According to ML-r2SCAN, La2Sb3PtGa4 (space group P-4m2) has an unscreened plasma energy of the conduction electrons of 3.52 eV. According to ML-r2SCAN, Hf2AuNi (space group P4/mmm) has an unscreened plasma energy of the conduction electrons of 5.20 eV. At the ML-r2SCAN level, VGa5Pt2 (space group I4/mmm) shows an unscreened plasma energy of the conduction electrons of 4.31 eV. According to ML-r2SCAN, Sr5Tl3 (space group P6_3/mcm) has an unscreened plasma energy of the conduction electrons of 1.82 eV.